Surrogate-model predictions

## β-Ga2O3 (space group No. 12), complex of lithium incorporated on the gallium sublattice and indium incorporated on the gallium sublattice
surrogate DFT-HSE06 results
remark: shallow levels aren't counted
transition level above valence band (0/-1): 1.36 eV

## monoclinic O2Zr (space group No. 14), complex of tantalum incorporated on the zirconium sublattice and beryllium incorporated on the zirconium sublattice
ML-estimated DFT-HSE06 results
remark: shallow levels aren't counted
transition level above valence band (-1/-2): 4.99 eV

## monoclinic HfO2, complex of tungsten incorporated on the hafnium sublattice and tungsten incorporated on the hafnium sublattice
ML-predicted DFT-HSE06 results
remark: shallow levels aren't counted
transition level above valence band (-2/-3): 5.51 eV

## hexagonal La2O3 (space group P-3m1), Al on La's site next to Be on La's site
ML-DFT-HSE06 results
remark: shallow levels aren't counted
transition level above valence band (+2/+1): 0.69 eV

## rutile O2Sn (space group No. 136), complex of copper in an interstitial position and chlorine incorporated on the oxygen sublattice
surrogate DFT-HSE06 results
remark: shallow levels aren't counted
transition level above valence band (+3/+2): 1.1 eV

## α-Al2O3 (space group No. 167), complex of copper in an interstitial position and tin incorporated on the aluminum sublattice
ML-DFT-HSE06 results
remark: shallow levels aren't counted
transition level above valence band (0/-2): 7.39 eV

## 3C-CSi (space group No. 216), complex of carbon on the silicon site and gold incorporated on the silicon sublattice
estimated DFT-HSE06 results
remark: shallow levels aren't counted
transition level above valence band (-1/-2): 1.72 eV

## rutile GeO2 (space group P42/mnm), Si on O's site next to interstitial Ni
surrogate DFT-HSE06 results
remark: shallow levels aren't counted
transition level above valence band (+2/+1): 1.95 eV

## OZn, complex of nickel in an interstitial position and lithium in an interstitial position
ML-estimated DFT-HSE06 results
remark: shallow levels aren't counted
transition level above valence band (+3/+2): 0.44 eV

## InP, complex of manganese in an interstitial position and oxygen incorporated on the phosphorus sublattice
ML-predicted DFT-HSE06 results
remark: shallow levels aren't counted
transition level above valence band (+2/+1): 0.56 eV

## wurtzite AlN (space group P63mc), C on Al's site next to Ge on Al's site
ML-predicted DFT-HSE06 results
remark: shallow levels aren't counted
transition level above valence band (+2/+1): 3.46 eV

## rutile O2Ti, complex of manganese incorporated on the titanium sublattice and barium incorporated on the titanium sublattice
surrogate DFT-HSE06 results
remark: shallow levels aren't counted
transition level above valence band (+2/+1): 0.34 eV

## quartz (O2Si) (space group No. 154), complex of tin incorporated on the silicon sublattice and scandium incorporated on the silicon sublattice
ML-estimated DFT-HSE06 results
remark: shallow levels aren't counted
transition level above valence band (0/-1): 1.71 eV

## Si, complex of substitutional zinc and substitutional indium
estimated DFT-HSE06 results
remark: shallow levels aren't counted
transition level above valence band (0/-1): 0.51 eV

## GaInO4Zn (space group No. 10), complex of tin incorporated on the gallium sublattice and silicon incorporated on the oxygen sublattice, compositionally ordered alloy
surrogate DFT-HSE06 results
remark: shallow levels aren't counted
transition level above valence band (+5/+3): 1.14 eV

## ordered Hf0.5Zr0.5O2 (space group No. 7), complex of manganese in an interstitial position and carbon incorporated on the zirconium sublattice, compositionally ordered alloy
ML-predicted DFT-HSE06 results
remark: shallow levels aren't counted
transition level above valence band (+4/+3): 1.56 eV

## wurtzite GaN (space group P63mc), Cl on N's site next to Mn on Ga's site
ML-estimated DFT-HSE06 results
remark: shallow levels aren't counted
transition level above valence band (+2/+1): 0.7 eV

## 2H-Se2W (space group No. 194), complex of zinc incorporated on the tungsten sublattice and arsenic incorporated on the tungsten sublattice
ML-predicted DFT-HSE06 results
remark: shallow levels aren't counted
transition level above valence band (0/-1): 0.27 eV

## hexagonal BN, complex of chromium in an interstitial position and titanium incorporated on the boron sublattice
ML-DFT-HSE06 results
remark: shallow levels aren't counted
transition level above valence band (+1/0): 3.55 eV

## bixbyite In2O3 (space group Ia-3), Si on O's site next to a vacancy of O
estimated DFT-HSE06 results
remark: shallow levels aren't counted
transition level above valence band (+6/+4): 1.24 eV

## cubic O3Sc2, complex of sulfur incorporated on the oxygen sublattice and nitrogen incorporated on the oxygen sublattice
surrogate DFT-HSE06 results
remark: shallow levels aren't counted
transition level above valence band (+1/-1): 2.9 eV

## MgO (space group Fm-3m), Al on Mg's site next to K on Mg's site
surrogate DFT-HSE06 results
remark: shallow levels aren't counted
transition level above valence band (+2/+1): 0.23 eV

## diamond (C), complex of a carbon interstitial and substitutional platinum
ML-DFT-HSE06 results
remark: shallow levels aren't counted
transition level above valence band (-1/-2): 4.3 eV

## zinc-blende GaAs (space group F-43m), Hf on Ga's site next to interstitial Cl
ML-estimated DFT-HSE06 results
remark: shallow levels aren't counted
transition level above valence band (+2/0): 0.4 eV

## β-N4Si3, complex of phosphorus incorporated on the nitrogen sublattice and beryllium incorporated on the silicon sublattice
ML-estimated DFT-HSE06 results
remark: shallow levels aren't counted
transition level above valence band (0/-1): 2.09 eV

## HfSiO4 (space group I41/amd), In on Si's site next to Sn on Hf's site
estimated DFT-HSE06 results
remark: shallow levels aren't counted
transition level above valence band (+1/0): 0.32 eV